Approximate values: calculated results with some random noise added.

Property: segregation energy from bulk GaN; system: In substituting for Al or Ga at the AlN/GaN(0001) interface (0.71·10¹⁴ at./cm²); approximate r2SCAN value: about -0.19 eV.
In this work, the migration energy barrier Em parallel to the (0 0 1) plane for Ge migration by the vacancy mechanism in GaN (P63mc, wurtzite, on Ga's site, paired with a vacancy of Ga, charge -2) at the approximate HSE06 level is about 2.47 eV.
Result for arsenic substituted for germanium or silicon at the interface of Si0.75Ge0.25 grown on Si(001) (1.69·10¹⁴ at./cm²) (remark: the alloy is an ordered stand-in), approximate r2SCAN level, transfer energy from bulk Si to bulk Si0.75Ge0.25: about 0.15 eV.
Turning to In in Ti at 750 K, the approximate r2SCAN GB segregation free energy amounts to -0.31 eV.
Modelling the Ga–Si complex (Ga_As–Si_As) in zincblende gallium arsenide (F-43m) with approximate r2SCAN, one finds that the (+/0) charge transition level above the VBM is -0.1 eV.
Our approximate HSE06 estimate of the Eb for neutral pair from neutral constituents (energy cost of separating the pair) for the Ti–vacancy complex (Ti_Si–v_Si) in beta-silicon nitride (P6_3/m) (remark: Ti_Si–v_Si(0) can rearrange into a lower defect; the host may rearrange around Ti_Si–v_Si(0); Ti_Si–v_Si can rearrange into a lower defect; v_Si can rearrange into a lower defect) is 0.2 eV.
